Machine-learning estimates, not calculations

compound  theory  W_sep [J m⁻²]
AuSn4(010) on a hexagonal NbN(10-12) substrate  ML-estimated r2SCAN+rVV10  2.8
TiSi2(010) (Fddd) on a RhSi(111) substrate  ML-estimated r2SCAN+rVV10  3.7
Pd20Te7(01-12) on a HfTe3(001) substrate  ML-estimated r2SCAN+rVV10  1
LaTaO4(100) on an Ag2ZnSnS4(001) substrate  ML-estimated r2SCAN+rVV10  0.7